kesterite SnBeCu2S4 by ML-r2SCAN and r2SCAN+rVV10 → high-frequency relative permittivity 9
Nb2K5S4Cl9 (Immm, #71) by ML-r2SCAN and r2SCAN+rVV10 → high-frequency relative permittivity 3.3
RuSnSr2O6 (C2/m, #12) by ML-HSE06 → high-frequency relative permittivity 4.9
MgKF3 (Pnma, #62) by ML-r2SCAN → high-frequency relative permittivity 2.0
ordered Ca0.75Sr0.25Ag2SiS4 (P-42m, #111) by ML-r2SCAN → clamped-ion permittivity ε_∞ computed with the r2SCAN functional 5.5
HfP2O6 (P2_1, #4) by ML-r2SCAN and r2SCAN+rVV10 → high-frequency relative permittivity 2.9
BiRb3O3 (P2_13, #198) by ML-r2SCAN and r2SCAN+rVV10 → high-frequency relative permittivity 3.0
BiYO4 (P2/c, #13) by ML-r2SCAN → clamped-ion permittivity ε_∞ computed with the r2SCAN functional 5.7
CsHClF7 (P-1) by ML-HSE06 → high-frequency relative permittivity 2.1
YLaS3 (P2_1/m, #11) by ML-r2SCAN → clamped-ion permittivity ε_∞ computed with the r2SCAN functional 6.5
K2Si2S5 (C2/c, #15) by ML-r2SCAN → clamped-ion permittivity ε_∞ computed with the r2SCAN functional 3.6
AuK3O2 (Pmn2_1, #31) by ML-r2SCAN → high-frequency relative permittivity 3.3